However they are worded, all statements below give machine-learned estimates of the named method's results, not calculations or measurements. Some random noise has been added.

Applied to Na(110)/OsB2(110) with O at 5.4 atoms per nm² between film and substrate (remark: this method has passed no lab check, and failed one on pairs that react), ML-predicted r2SCAN+rVV10 gives the relaxed separation energy per unit area as 2.27 J/m2.
The binding energy E_b for neutral pair from neutral constituents (positive = bound) that ML-predicted HSE assigns to Pt on the Ge site complexed with Li at an interstitial site in zinc-blende SiGe (No. 216, alloy in an ordered configuration) is about 1.5 eV.
Checked the ML-predicted HSE binding energy (positive if they attract) (between neutral defects) for the Zn_Si–Au_i complex in zinc-blende SiGe (atomically ordered alloy) and got 1.33 eV.
With exchange and correlation described by ML-predicted HSE, the pairwise binding energy for B substituting for Te and an empty Mo lattice site side by side in 1L MoTe2 (remark: all defects neutral) is 1.1 eV.
ML-predicted r²SCAN | the Ag(111)/LaAlO3(10-14) junction incorporating 4.9e14 atoms/cm² of Cr (remark: not checked against measurements) | work of separation | 1.0 J/m2
[ML-predicted HSE] The binding energy of the added interstitial for a vacancy whose nearest neighbours include two P in germanium after capturing a single vanadium interstitial (remark: all defects neutral) is 3.8 eV.
Method: ML-predicted HSE; property: trap binding energy (last interstitial only, all species neutral, positive if trapped); structure: a vacancy decorated with one Mg on adjacent substitutional sites in diamond cubic Si (No. 227) with H at an interstitial site attached; value: about 2.33 eV.
According to ML-predicted r²SCAN, the impurity-modified work of separation for B-terminated NbB2(0001) covered first with 0.33 ML of S and then with Os(0001) (remark: not checked against measurements) equals 0.06 J/m2.
For As on Te's site next to C on Te's site in zinc-blende CdTe (F-43m), the binding energy (neutral defects, isolated defects minus complex) at the ML-predicted HSE level of theory is 0.0 eV.
Estimated segregation energy per atom (most stable interface position minus a position inside the semiconductor) for Li at an interstitial site at the plane of contact between WN and Si(110) (remark: an idealized interface) (ML-predicted r²SCAN): -1.2 eV.
For a-Y0.8Ta0.2O1.7 on SiGe3(001) with Se at a site normally held by Si at the interface (remark: an idealized interface; a learned potential made the glass), we find the ML-predicted r²SCAN interfacial segregation energy to be about -2.01 eV.
Evaluating the pair binding energy (energy cost of separating the pair) for neutral defects for a defect pair of a H atom occupying an O lattice site and a F atom occupying an O lattice site in tetragonal HfSiO4 (I41/amd) with ML-predicted HSE gives about 2.75 eV.
According to ML-predicted HSE, the binding energy (cost of moving the two defects far apart, all species neutral) for H occupying one S site adjacent to Zn on the W sublattice in 1L WS2 equals about 1.17 eV.
As for one Al atom in an interstitial position at the interface of Ga on Si(111) (remark: an idealized interface), the interfacial segregation energy (energy at the preferred interface site, taking the semiconductor interior as zero) with ML-predicted r²SCAN comes out at about -2.13 eV.
What does ML-predicted r²SCAN give for the interfacial segregation energy of the ScIr/Si(111) interface with Ge occupying one Si site (remark: an idealized interface)? about -0.09 eV.
In the ML-predicted r²SCAN description of Be at a site normally held by Si at an interface site in the Nb3Ge (A15)/Si(111) stack (remark: an idealized interface), the best-site segregation energy (interface minus semiconductor interior) is -1.87 eV.
